Machine-learned estimates follow: all values approximate what the named method would give, and none is a calculation or measurement. Some random noise has been added.

Based on ML-r2SCAN, the segregation energy (energy change on moving the dopant from inside the semiconductor to its most stable interface site) for the boron-on-Si substitution at the Si(110) face beneath a layer of Cu (remark: an idealized interface) is estimated at about -0.6 eV.
The minimum segregation energy (interface minus semiconductor interior, at the most favourable site) obtained with ML-r2SCAN for the Ca$_5$Ge$_3$ (relaxed from COD 1525750)/Si(100) heterointerface hosting tin on the Si sublattice (remark: an idealized interface) is -0.8 eV.
Here the interface segregation energy (referenced to the dopant inside the semiconductor, negative if the best interface site attracts it) for niobium at an interstitial site at the Ta$_2$Ni/Si(100) interface (remark: an idealized interface) is given by ML-r2SCAN as -1.8 eV.
Entry for a single zinc interstitial at the interface that Si(100) forms with a-CaO (remark: an idealized interface; a learned potential made the glass): ML-r2SCAN best-site segregation energy = -3.0 eV.
Result for nitrogen at a site normally held by Si at the interface that SiGe(100) forms with Al (remark: an idealized interface), ML-r2SCAN level, dopant segregation energy (best interface site relative to the semiconductor interior, negative if the interface is preferred): -0.9 eV.
The ML-r2SCAN functional places the segregation energy for the Mg (hcp)/SiGe(110) heterointerface hosting silver at an interstitial site (remark: an idealized interface) at about -2.27 eV.
The ML-r2SCAN data give the minimum segregation energy (interface minus semiconductor interior, at the most favourable site) for a single aluminum atom replacing Si at the buried interface of TaN (rock salt)-covered Si(111) (remark: an idealized interface) as -2.0 eV.
Checked the ML-r2SCAN segregation energy per dopant atom for an interstitial nickel atom sitting between the Cd film and the Ge(100) surface (remark: an idealized interface) and got -0.97 eV.
When zirconium at an interstitial site sitting between the NbH$_2$ (relaxed from COD 9009022) film and the Si(110) surface (remark: an idealized interface) is treated with ML-r2SCAN, the segregation energy (best interface site versus semiconductor bulk, negative values favour pile-up) is -3.1 eV.
For reference, the ML-r2SCAN interface segregation energy (referenced to the dopant inside the semiconductor, negative if the best interface site attracts it) for boron at a site normally held by Si at the junction of Hf$_3$Si$_2$ and Si(100) (remark: an idealized interface) is -1.7 eV.
Checked the ML-r2SCAN best-site segregation energy for substitutional tin on the Si site at the junction of Li and Si(111) (remark: an idealized interface) and got about -0.9 eV.
Estimated solute segregation energy (energy with the dopant at its preferred interface site less that with it in the semiconductor) for the nitrogen interstitial at the Nb$_3$Au$_2$/Ge(111) interface (remark: an idealized interface) (ML-r2SCAN): -4.7 eV.
The ML-r2SCAN segregation energy for an interface between a-SiO$_2$ and SiGe$_3$(001) containing one platinum atom in an interstitial position (remark: an idealized interface; a learned potential made the glass) is -1.0 eV.
